{"compound": "amorphous Sb30Si9Se44S17", "method": "an ML model of a learned potential", "density [g/cm³]": 4.34}